A fitted model's guesses for real and hypothetical materials (not first-principles results).

With ML-DFT (r2SCAN), we obtain for Ir3Ru on amorphous SiO2 (remark: a learned potential made the glass) a work per unit area to separate the interface without relaxation of 0.66 J m-2.
Calculations on a TaPt electrode on a-Al₂O₃ with ML-DFT (r2SCAN) (remark: a learned potential made the glass) yield a work per unit area to separate the interface without relaxation of 2.36 J m-2.
Calculations on a crystalline Ta₃TiN₄ electrode on a-Al₂O₃ with ML-DFT (r2SCAN) (remark: a learned potential made the glass) yield a work per unit area to separate the interface without relaxation of 0.96 J m-2.
Calculations on Pt3Au on amorphous HfSiO4 with 4.5 O/nm² between them with ML-DFT (r2SCAN) (remark: a learned potential made the glass) yield a work per unit area to separate the interface without relaxation of 1.21 J m-2.
With ML-DFT (r2SCAN), we obtain for a Sc₃Y electrode on a-SiO₂ (remark: a learned potential made the glass) a work per unit area to separate the interface without relaxation of 3.95 J m-2.
Calculations on crystalline TcW on amorphous Al2O3 with ML-DFT (r2SCAN) (remark: a learned potential made the glass) yield a work per unit area to separate the interface without relaxation of 2.34 J m-2.
With ML-DFT (r2SCAN), we obtain for a Re₃Ir electrode on a-SiO₂ (remark: a learned potential made the glass) a work per unit area to separate the interface without relaxation of 1.06 J m-2.
Calculations on a crystalline HfMg electrode on a-ZrO₂, with 7 interfacial O atoms per nm² with ML-DFT (r2SCAN) (remark: a learned potential made the glass) yield a work per unit area to separate the interface without relaxation of 3.56 J m-2.
With ML-DFT (r2SCAN), we obtain for an IrMo electrode on a-SiO₂ (remark: a learned potential made the glass) a work per unit area to separate the interface without relaxation of 1.39 J m-2.
Calculations on a crystalline VWC₂ electrode on a-HfO₂, with 2 interfacial O atoms per nm² with ML-DFT (r2SCAN) (remark: a learned potential made the glass) yield a work per unit area to separate the interface without relaxation of 2.62 J m-2.
Calculations on W3Cd on amorphous HfSiO4 with ML-DFT (r2SCAN) (remark: a learned potential made the glass) yield a work per unit area to separate the interface without relaxation of 0.79 J m-2.
With ML-DFT (r2SCAN), we obtain for a crystalline Hf₃TiC₄ electrode on a-HfO₂, with 2 interfacial O atoms per nm² (remark: a learned potential made the glass) a work per unit area to separate the interface without relaxation of 3.92 J m-2.